ML-r²SCAN+rVV10 gives Be(0001) on ZrSiO4(100) (zircon structure) (remark: this method failed a lab check) a work of separation of 0.78 J/m².
ML-r²SCAN+rVV10 predicts that CuAu(101) on BaO-ended BaZrO3(001) (cubic perovskite structure) (remark: this method failed a lab check) has a work of separation of 0.80 J/m².
ML-r²SCAN+rVV10 gives CuAu(101) deposited on Mo2C(101) (remark: this method failed a lab check) a work of separation of 2.99 J/m².
ML-r²SCAN+rVV10 predicts that In(101) on LaGaO3(010) (orthorhombic perovskite structure) (remark: this method failed a lab check) has a work of separation of 1.67 J/m².
ML-r²SCAN+rVV10 predicts that Sn(100) deposited on TiB(101) (remark: this method failed a lab check) has a work of separation of 2.28 J/m².
ML-r²SCAN+rVV10 gives Pb(001) on Ti-ended TiB2(0001) (aluminium diboride structure) (remark: this method failed a lab check) a work of separation of 2.74 J/m².
ML-r²SCAN+rVV10 predicts that CoAl(110) deposited on NiGe(210) (remark: this method failed a lab check) has a work of separation of 2.77 J/m².
ML-r²SCAN+rVV10 gives Os(0001) deposited on Ti-terminated CaTiO3(010) (remark: this method failed a lab check) a work of separation of 1.81 J/m².
ML-r²SCAN+rVV10 gives Al(001) deposited on N-terminated Ta2N(11−21) (remark: this method failed a lab check) a work of separation of 2.22 J/m².
ML-r²SCAN+rVV10 predicts that Cu(111) deposited on ZnWO4(010) (remark: this method failed a lab check) has a work of separation of 0.84 J/m².
ML-r²SCAN+rVV10 gives Au(001) deposited on KCl(110) (remark: this method failed a lab check) a work of separation of 0.45 J/m².
ML-r²SCAN+rVV10 gives Ni(111) deposited on Si2N2O(010) (remark: this method failed a lab check) a work of separation of 2.42 J/m².
ML-r²SCAN+rVV10 predicts that Ag(001) deposited on α-cristobalite-type SiO2(111) (remark: this method failed a lab check) has a work of separation of 0.61 J/m².
ML-r²SCAN+rVV10 predicts that CoAl(110) deposited on Ta-terminated ε-TaN-type TaN(0001) (remark: this method failed a lab check) has a work of separation of 5.33 J/m².
ML-r²SCAN+rVV10 gives CuAu(101) deposited on MoN(0001) (remark: this method failed a lab check) a work of separation of 2.19 J/m².
ML-r²SCAN+rVV10 predicts that Ta(110) deposited on SnO2-terminated BaSnO3(001) (remark: this method failed a lab check) has a work of separation of 3.38 J/m².
ML-r²SCAN+rVV10 gives Zn(0001) deposited on ReB2(10−10) (remark: this method failed a lab check) a work of separation of 2.76 J/m².
ML-r²SCAN+rVV10 predicts that W(110) deposited on C49-type TiSi2(010) (remark: this method failed a lab check) has a work of separation of 4.47 J/m².
ML-r²SCAN+rVV10 predicts that Os(0001) deposited on HfSi(210) (remark: this method failed a lab check) has a work of separation of 4.38 J/m².
ML-r²SCAN+rVV10 gives Pd(111) deposited on NbO(110) (remark: this method failed a lab check) a work of separation of 3.63 J/m².
ML-r²SCAN+rVV10 gives Rh(111) deposited on PbWO4(001) (remark: this method failed a lab check) a work of separation of 0.98 J/m².
ML-r²SCAN+rVV10 gives Ta(110) deposited on SrO-terminated SrTiO3(001) (remark: this method failed a lab check) a work of separation of 1.41 J/m².
ML-r²SCAN+rVV10 predicts that CoAl(110) on LaInO3(010) (orthorhombic perovskite structure) (remark: this method failed a lab check) has a work of separation of 2.47 J/m².
ML-r²SCAN+rVV10 gives Pb(111) deposited on HfSi(111) (remark: this method failed a lab check) a work of separation of 1.38 J/m².
ML-r²SCAN+rVV10 predicts that Mo(110) deposited on BaO-terminated BaZrO3(001) (remark: this method failed a lab check) has a work of separation of 0.93 J/m².
ML-r²SCAN+rVV10 gives Cd(0001) deposited on Mo-terminated SrMoO3(001) (remark: this method failed a lab check) a work of separation of 1.03 J/m².
ML-r²SCAN+rVV10 predicts that Ni(111) on YAlO3(010) (orthorhombic perovskite structure) (remark: this method failed a lab check) has a work of separation of 2.14 J/m².
ML-r²SCAN+rVV10 predicts that TiN(001) on TiAl-ended Ti3AlC(001) (antiperovskite structure) (remark: this method failed a lab check) has a work of separation of 2.07 J/m².
ML-r²SCAN+rVV10 predicts that Au(111) deposited on HfSi2(111) (remark: this method failed a lab check) has a work of separation of 2.27 J/m².
ML-r²SCAN+rVV10 predicts that Sc(0001) deposited on B-terminated ReB2(0001) (remark: this method failed a lab check) has a work of separation of 4.82 J/m².
ML-r²SCAN+rVV10 predicts that CuPd(110) on YF3(001) (β-YF3 structure) (remark: this method failed a lab check) has a work of separation of 0.72 J/m².
ML-r²SCAN+rVV10 gives Cu(001) deposited on VSi2(11−21) (remark: this method failed a lab check) a work of separation of 3.17 J/m².